Estimates from a network trained on simulations for materials that may not exist

ML-r²SCAN run on BaAgSn2 (Cmcm) finished: TD = 200 K
ML-r²SCAN run on TcRe₂Ce₃H₂₇ (P2/m) finished: TD = 371 K
ML-r²SCAN run on AlGa₂Fe (P6₃/mmc) finished: TD = 444 K
ML-r²SCAN run on Ni₁₄La₃Ca (R3m) finished: TD = 340 K
ML-r²SCAN run on Au₂Hg₃Sr₃ (Pmmm) finished: TD = 139 K
ML-r²SCAN run on Cu₂DyO₄ (I4₁/a) finished: TD = 457 K
ML-r²SCAN run on Cu₃BaSb₂ (C2/m) finished: TD = 223 K
ML-r²SCAN run on Pt₅IrV₂ (Amm2) finished: TD = 329 K
ML-r²SCAN+rVV10 run on Bi2GeTe4 (R-3m) finished: TD = 180 K
ML-r²SCAN run on InAg₂La (Fm3̄m) finished: TD = 181 K
ML-r²SCAN run on Sc₂Ge₂Bi (P4/mbm) finished: TD = 202 K
ML-r²SCAN run on IrRuV₂ (Amm2) finished: TD = 426 K
ML-r²SCAN run on CoTi₄₇Ge₄₈ (Pm) finished: TD = 466 K
ML-r²SCAN+U+rVV10 run on C₁₂H₁₆I₃BaMnO₁₅ (P1) finished: TD = 253 K
ML-r²SCAN run on FeBAs2C2O2 (P4/nmm) finished: TD = 308 K
ML-r²SCAN run on Ga₄Al₈Sr₃Se₂₁ (Pmn2₁) finished: TD = 225 K
ML-r²SCAN run on VLa₂O₅ (I4/m) finished: TD = 402 K
ML-r²SCAN run on PtNiCrV (Pmmm) finished: TD = 433 K
ML-r²SCAN run on LaCoPdAs2 (P4/nmm) finished: TD = 337 K
ML-r²SCAN+rVV10 run on PdSeS (C2/m) finished: TD = 222 K
ML-r²SCAN run on NbIrPd4Au3 (P3m1) finished: TD = 249 K
ML-r²SCAN run on Ag24Ge8Pd2Pt3 (C2/m) finished: TD = 209 K
ML-r²SCAN run on CaPt7Ag2 (I4/mmm) finished: TD = 241 K
ML-r²SCAN run on Hf₈As (P4₂/mnm) finished: TD = 238 K
ML-r²SCAN run on CaMoO4 (P-1) finished: TD = 391 K
ML-r²SCAN run on FrY6Mg15Sn6Au2 (P1) finished: TD = 277 K
ML-r²SCAN run on SrTaPt2Al (R-3) finished: TD = 221 K
ML-r²SCAN+rVV10 run on Ti₈CoSi₈Bi₇ (Cmmm) finished: TD = 312 K
ML-r²SCAN run on AuLa₄GeN (Cmcm) finished: TD = 215 K
ML-r²SCAN run on Ga₂LiTi (Im3̄m) finished: TD = 453 K
ML-r²SCAN run on InIrAuTi (Pmmm) finished: TD = 262 K
ML-r²SCAN+rVV10 run on Sc₈GeTe₄S₃ (R3̄m) finished: TD = 382 K